Surrogate-model predictions for materials that may not exist.

Formula	Space group	System	Method	Remark	Result
a-Si82C18 (at.%, 1.947 g/cm3)	-	-	ML-r2SCAN+rVV10	a learned potential made the glass	elastic modulus (E) 88 GPa
Rb2Sr3Si4Te4O24	R-3	-	ML-DFT-HSE06	-	estimated E_g 5.08 eV
Sr0.5Pb0.5ZrO3/Sr0.5Pb0.5SnO3 on NaTaO3(001)	-	-	an ML model of a dielectric-dependent hybrid + SOC	this method failed a lab check	valence-band edge of Sr0.5Pb0.5ZrO3 above that of Sr0.5Pb0.5SnO3 0.48 eV
W (110) deposited on Hf-ended orthorhombic perovskite-structured SrHfO3 (010)	-	-	ML-r2SCAN+rVV10	this method failed a lab check	reversible work per unit area to separate the interface into two free surfaces 1.79 J/m2
Zr3Zn3C	Fd-3m	(110) surface	ML-r2SCAN+rVV10	-	workfunction 3.66 eV
a-(ZnO)0.62(HfO2)0.29(WO3)0.09	-	-	ML-r2SCAN+rVV10	a learned potential made the glass	elastic modulus (E) 98 GPa
ZrSiTe/1L-GaS	-	-	ML-r2SCAN+rVV10 with HSE06 band edges	this method failed a lab check	barrier height Φ_Bn 1.33 eV
(105) SnSb2Nb2O9 surface	I4/mmm	-	ML-DFT-r2SCAN	-	E_vac − E_VBM 5.63 eV
ZnSe/AlAs0.8125Sb0.1875 on InP(001)	-	-	ML-HSE06 + SOC	this method failed a lab check	conduction-band edge of AlAs0.8125Sb0.1875 above that of ZnSe 0.24 eV
a-(Al2O3)0.361(WO3)0.639	-	-	ML-DFT-r2SCAN	a learned potential made the glass	ε_s 8.0
amorphous Ti0.6Mg0.4O1.6 on Si	-	-	ML-r2SCAN with hybrid band edges	a learned potential made the glass; this method failed a lab check	ΔE_c (Ti0.6Mg0.4O1.6 minus Si) 0.51 eV
BaAlF5	P2_1	-	ML-DFT-r2SCAN	without LO-TO splitting	maximum zone-center phonon frequency (no LO-TO splitting) 684 cm⁻¹
Ba2CoNbO6	Immm	-	ML-r2SCAN+U	-	m_h 1.65 m₀
(001) AuTiAs surface	I4/mmm	-	ML-r2SCAN+rVV10	-	workfunction 4.71 eV
(010) La3Cu2Ga4 surface	Cm	-	ML-DFT-PBEsol	-	workfunction 3.49 eV
TiMnAs	Pnma	-	ML-DFT-r2SCAN	-	modulus of rigidity (G) 81 GPa
C14H12O4S	Cc	-	ML-DFT-r2SCAN	-	estimated E_g 3.33 eV
HfZnMnPt	P4mm	-	ML-DFT-r2SCAN	-	formation enthalpy -0.52 eV per atom
Al (100)/1L-MoTe2	-	-	ML-r2SCAN+rVV10	-	work per unit area to rigidly separate the interface 0.41 J/m2
SrRh2As2	I4/mmm	-	ML-DFT-r2SCAN	-	bulk modulus 80 GPa
Pd2CdGeS4	Pmn2_1	V(Pd) center	ML-DFT-HSE06	further charges may be stable	acceptor ionization energy (0/-) 0.29 eV
VSe2/1L-Bi2Te3	-	-	ML-r2SCAN+rVV10	-	work per unit area to rigidly separate the interface 0.27 J/m2
Ge	P63/mmc	(20-21) surface	ML-DFT-r2SCAN	-	workfunction 4.69 eV
Nb2Te9	P-1	V(Nb) center	ML-r2SCAN with HSE06 band edges	further charges may be stable	acceptor ionization energy (0/-) 0.48 eV